Just to confirm, the room-temperature ML-estimated thermal conductivity of Sc0.02Ga0.98As is 0.135 W/(cm K).

Just to confirm, the room-temperature ML-estimated Young's modulus of SeNbN6H3 is 27 GPa.

Just to confirm, the room-temperature ML-estimated band gap of ZnSiSb2 is 1.44 eV.

Just to confirm, the room-temperature ML-estimated Debye temperature θ_D of ZrTaGaNb is 287 kelvin.